Values estimated by a neural network (not first-principles results):

1. triclinic In₅AlO₄ (indium aluminum oxide) [P1̄]: ML-r²SCAN interband ε2 at 1 eV 17.2
2. cubic Cs₂LiZnF₆ (cesium lithium zinc fluoride) [Fm3̄m]: ML-r²SCAN reflectance at 633 nm 5.0 %
3. amorphous Se-In-S-Te (28 at.% In, 23 at.% S and 18 at.% Te, balance Se): ML-r2SCAN+rVV10 (remark: a learned potential made the glass) CN_avg 3.2
4. Li2ZnIrO6 [R3]: ML-r2SCAN shifted to the HSE06 gap optical birefringence (λ → ∞) 0.30
5. hexagonal TmIrSb (thulium iridium antimonide) [P6̄2m]: ML-r²SCAN width of the hyperbolic frequency range 0.000 eV
6. tetragonal BaCu₄S₄ (barium copper sulfide) [I4/m]: ML-r²SCAN (remark: probably metallic, and in good metals electrons carry most of the heat) lower limit of lattice thermal conductivity 0.720 W m⁻¹ K⁻¹
7. monoclinic Ba₂Ir₃O₁₀ (barium iridium oxide) [C2/m]: ML-r²SCAN mean sound velocity vm 3.06 km/s
8. monoclinic AuGe₂InRh₄ [Cm]: ML-r²SCAN stiffness matrix element C11 253 GPa